Estimates, from a fitted model

For each compound: ML-estimated energy gap [electronvolts]; ML-estimated enthalpy of formation ΔH_f [eV/atom]; ML-estimated T_m [kelvin]; ML-estimated thermal conductivity [W/m·K]; ML-estimated Vickers hardness [HV]
Nd2Hf1.99Ru0.01O7 4.34, -3.8, 2600, 2.01, 1300
In1.96Mo0.04O3 3.16, -1.9, 2000, 9.6, 900
Ba3Ga2(PO4)4 5.59, -2.9, 1500, 1.87, 516
BaCdBr4 4.46, -1.8, 890, 0.53, 46
NaSb3(BiO3)4 2.98, -1.5, 1200, 1.18, 420
MnP2O7 2.29, -2.2, 1100, 5.4, 900
Tb2.8Pr0.2ONSe2 2.15, -2.5, 2000, 1.98, 530
I2O7 3.11, -0.14, 460, 5.6, 300
Ba2LuSb0.96P0.04O6 4.37, -3.1, 2500, 3.79, 900
BaCa(MoO4)2 4.43, -2.7, 1700, 3.04, 370
SrTlAsS4 2.24, -0.8, 910, 0.76, 110
Pb0.82Sr0.18Se 0.67, -0.79, 1300, 0.91, 78
TlTa3(TeO6)2 3.71, -2.3, 1400, 1.48, 571
Rb2GeBr3Cl3 2.70, -1.5, 690, 0.62, 90
PC17.75Ge0.25F15 [P-1, No. 2] 2.60, -0.9, 490, 2.48, 230
Al0.08In0.92P 1.55, -0.37, 1300, 15.2, 500
La3WS6Cl3 2.29, -2.0, 1400, 0.95, 240
CeAl3As25In21 0.72, -0.36, 1200, 4.34, 400
ScPS4 2.52, -1.1, 1100, 3.30, 240
Al0.09In0.91As 0.61, -0.32, 1200, 8.2, 390
BaRuSO6 1.61, -2.0, 1300, 2.69, 500
Hg3S4 1.80, -0.19, 800, 0.72, 90
K2.4Na0.6PS4 3.56, -1.2, 930, 0.84, 110
Cs2Sb0.76AgBi0.24Br6 2.14, -1.2, 800, 0.353, 78
F1.82Br0.18 4.59, -0.8, 170, 1.55, 100
Ni0.4Mg0.6BiF5 4.17, -2.7, 1000, 1.07, 270
NaTi2SbO6 3.17, -2.7, 1300, 1.78, 516
Cu1.79Lu0.21O 2.12, -1.0, 1500, 2.13, 330
B0.95C0.05N 5.78, -1.2, 1800, 60, 3000
Ca3Ga2Si2PbO12 4.00, -2.8, 1700, 2.92, 1000
CsAsSe2O7 4.51, -1.3, 850, 1.54, 270
TmN6 3.93, 0.00, 800, 3.73, 250